Machine-learning estimates, not calculations

When interstitial Ga next to interstitial vanadium (V, which isn't a vacancy) in beta-Ga2O3 in C2/m is calculated with ML-estimated HSE (remark: shallow levels aren't counted), the trap level E_t − E_v (+/2+) is 3.61 eV. When B at the Si position next to Na at the Si position in α-quartz SiO2 in P3221, #154 is calculated with ML-predicted HSE, the E_bind (Fermi energy at the conduction band edge, positive means attraction) is -1.79 eV. When Re at the Cd position next to Sn at the Cd position in CdTe is calculated with surrogate HSE, the E_bind ((Re_Cd–Sn_Cd)^• formed from Re_Cd^• + Sn_Cd^×, positive means attraction) is 0.25 eV. When N on O's site next to a vacancy of O in HfO2 in Pca21 is calculated with estimated HSE, the E_bind ((N_O–V_O)^• formed from N_O′ + V_O^••, positive means attraction) is 0.77 eV. We ran ML-predicted HSE on Al at a substitutional site next to C in an interstitial position in Ge and found that its E_bind ((Al_Ge–C_i)^× formed from Al_Ge′ + C_i^•, positive means attraction) is 0.9 eV. When Al on Si's site next to Te on Si's site in 4H-SiC in P63mc is calculated with ML-estimated HSE (remark: shallow levels aren't counted), the trap level E_t − E_v (−/0) is 2.7 eV. When Cu on Ti's site next to interstitial Li in anatase TiO2 in I41/amd is calculated with ML-HSE, the E_bind ((Cu_Ti–Li_i)′′ formed from Cu_Ti′′′ + Li_i^•, positive means attraction) is 0.73 eV. We ran estimated HSE on interstitial Be (Be_i) diffusion in ordered zinc-blende Si0.5Ge0.5 in F-43m, #216 (charge state 0) and found that its migration barrier is 0.67 eV.